Wherever a method is named below, the value is a machine-learned estimate of what it would give, not a calculation or measurement. Some random noise has been added.

When Ni(001) on YF₃(111) with 1.0e15 atoms/cm² of O trapped beneath the film (remark: this method failed a lab check: a work of adhesion's change between two substrates) is treated with ML-predicted r2SCAN+rVV10, the film-substrate work of separation (including relaxation, with the impurity remaining on the surface where it is more stable) is about 1.0 J/m2.
In the ML-predicted DFT-r2SCAN description of N on a host lattice site at an interface site in the Pd₅B₂/Si(111) stack (remark: an idealized interface), the interface segregation energy is -1.9 eV.
Note that the ML-predicted DFT-r2SCAN work of separation after relaxation for the Cu(111)/YF₃(010) stack with 2.7e14 O atoms per square centimetre between the layers (remark: not checked against measurements) is 0.6 J/m2.
The table lists the ML-predicted DFT-HSE06 binding energy (isolated defects minus complex) for neutral defects for a vanadium-for-silicon substitution adjacent to sulfur in an interstitial position in zinc-blende Si$_{0.5}$Ge$_{0.5}$ (F-43m, no. 216, modeled as an ordered alloy) as 1.99 eV.
The relaxed separation work (lower of the values for leaving the impurity on the film or on the substrate) obtained with ML-predicted DFT-r2SCAN for Cr(110) bonded to TiN(110) with S at a coverage of 0.58 ML in between (remark: not checked against measurements) is 1.80 J/m2.
The relaxed work of separation that ML-predicted DFT-r2SCAN assigns to W(110) on TiN(110) with O at a dose of 1.1e15 cm^-2 trapped beneath the film (remark: not checked against measurements) is 1.99 J/m2.
System: a film of Al(001) on Mo₂C(110) with 4.2 atoms of Cl per square nanometre at the interface (remark: this method has passed no lab check, and failed one on pairs that react); functional: ML-predicted r2SCAN+rVV10; relaxed interfacial work of separation: 1.3 J/m2.
Entry for a defect pair of the Fe interstitial and the Zn interstitial in diamond-cubic Ge: ML-predicted DFT-HSE06 binding energy (positive means attraction) for neutral pair from neutral constituents = 1.5 eV.
The pair binding energy for neutral pair from neutral constituents (energy cost of separating the pair) that ML-predicted DFT-HSE06 assigns to a S–Au defect pair (S$_{\mathrm{i}}$–Au$_{\mathrm{Si}}$) in zinc blende Si$_{0.5}$Ge$_{0.5}$ (atomically ordered alloy) is 1.1 eV.
The pairing energy (positive means attraction) for neutral pair from neutral constituents obtained with ML-predicted DFT-HSE06 for a substitutional W impurity at the Hf site complexed with an interstitial vanadium atom in hafnium oxide (#29) is about 5.0 eV.
At the ML-predicted DFT-r2SCAN level, the interfacial dopant segregation energy for the a-Al₀.₉Mg₀.₁O₁.₄₅/SiGe(001) heterointerface hosting an extra Ni atom between lattice sites (remark: an idealized interface; a learned potential made the glass) is about 0.2 eV.
Method: ML-predicted DFT-r2SCAN; property: interfacial work of separation; structure: the Ru(0001)-on-C-terminated WC(0001) interface carrying P impurities at 6.2e14 cm⁻² (remark: not checked against measurements); value: 1.4 J/m2.
